- La3PtSn2 in Ibam: ML-r2SCAN meta-GGA rms Fermi velocity 2.5 ×10⁵ m/s
- Hf4Fe12Si7B in P3221: ML-r2SCAN meta-GGA rms Fermi velocity 1.5 ×10⁵ m/s
- CrMn5Co2 in C2: ML-r2SCAN meta-GGA rms Fermi velocity 2.0 ×10⁵ m/s
- Ba3Cu4Zn4 in Immm: ML-r2SCAN meta-GGA rms Fermi velocity 5.1 ×10⁵ m/s
- BaAlO3 in Fm-3m: ML-r2SCAN meta-GGA rms Fermi velocity 2.2 ×10⁵ m/s
- V3ZrN4 in Cmmm: ML-r2SCAN meta-GGA rms Fermi velocity 2.9 ×10⁵ m/s
- Ti8Zn2Co5Ir5 in P4/mmm: ML-r2SCAN meta-GGA rms Fermi velocity 3.0 ×10⁵ m/s
- TiMnCu4Al2 in P3: ML-r2SCAN meta-GGA rms Fermi velocity 3.4 ×10⁵ m/s
- Sr2Pd4InGe3 in P-4m2: ML-r2SCAN meta-GGA rms Fermi velocity 5.8 ×10⁵ m/s
- AlIrInGa in R3m: ML-r2SCAN meta-GGA rms Fermi velocity 8 ×10⁵ m/s
- La4RhPd2 in Cm: ML-r2SCAN meta-GGA rms Fermi velocity 2.8 ×10⁵ m/s
- NaMgTl in P4/nmm: ML-r2SCAN meta-GGA rms Fermi velocity 8 ×10⁵ m/s
- ordered ScFe4Sn1.5Ge4.5 in I-42m: ML-r2SCAN meta-GGA rms Fermi velocity 1.7 ×10⁵ m/s
- YFe6Ag6 in Immm: ML-r2SCAN meta-GGA rms Fermi velocity 3.7 ×10⁵ m/s
- Au5Al2Ge2 in Amm2: ML-r2SCAN meta-GGA rms Fermi velocity 8 ×10⁵ m/s
- Ca3MgCu3 in Cmcm: ML-r2SCAN meta-GGA rms Fermi velocity 5.1 ×10⁵ m/s